formula; space group; theory; efficiency of an ideal solar cell 0.5 μm thick by direct absorption [%]
VAuSe₂; P6₃/mmc; ML-r²SCAN shifted to the HSE06 gap; 21.1
YLiSe₂; R3̄m; ML-r²SCAN shifted to the HSE06 gap; 0.2
langasite-type NbGa₃Sr₃Si₂O₁₄; -; ML-r²SCAN shifted to the HSE06 gap; 0.0
PuPb₂KCl₈; P2/m; ML-r²SCAN+rVV10 shifted to the HSE06 gap; 0.2
GaIn₅S₇; P2₁/m; ML-r²SCAN shifted to the HSE06 gap; 19.7
Ba9Sr6Pb20O35; P-1; ML-r²SCAN shifted to the HSE06 gap; 6.7
RbBa3SbO6; R-3c; ML-r²SCAN shifted to the HSE06 gap; 0.0
YLiH₄; P3; ML-r²SCAN+rVV10 shifted to the HSE06 gap; 0.2
Ti₂₀Mg₂Ba₃N₃₀; P6₃; ML-r²SCAN shifted to the HSE06 gap; 17.6
KRbBe2Co2H12; P63mc; ML-r²SCAN shifted to the HSE06 gap; 0.1
C₂₀H₃₂BaN₄Te₆S₂; P1; ML-r²SCAN+rVV10 shifted to the HSE06 gap; 17.7
MnSnS3; Pnma; ML-r²SCAN+rVV10 shifted to the HSE06 gap; 16.6
C₁₂H₁₃Cl₂OP; Cc; ML-r²SCAN+rVV10 shifted to the HSE06 gap; 0.0
K₃Cs₄Br₁₀; Cm; ML-r²SCAN+rVV10 shifted to the HSE06 gap; 11.1
U₂AlK₃O₉; P3̄m1; ML-r²SCAN shifted to the HSE06 gap + spin-orbit coupling; 1.0
SnMgK₂Se₄; Pbcn; ML-r²SCAN+rVV10 shifted to the HSE06 gap; 5.5
C₇H₁₇Br₂VNO₄; P2₁; ML-r²SCAN+rVV10 shifted to the HSE06 gap; 0.1
Na3UI2Br6; C2/m; ML-r²SCAN+U shifted to the HSE06 gap; 25.9
Ti₄U₂MgCaO₁₆; C2/m; ML-r²SCAN shifted to the HSE06 gap; 0.4
Rh₃GaNa₄O₈; R3̄m; ML-r²SCAN shifted to the HSE06 gap; 1.3
NbLi₃O₃; P2₁/c; ML-r²SCAN shifted to the HSE06 gap; 16.3
SnMn₂MgO₆; R3; ML-r²SCAN+U shifted to the HSE06 gap; 22.9
Np₃NiO₁₀; P1̄; ML-r²SCAN shifted to the HSE06 gap; 2.7
NaSbF4; P21/c; ML-r²SCAN+rVV10 shifted to the HSE06 gap; 0.0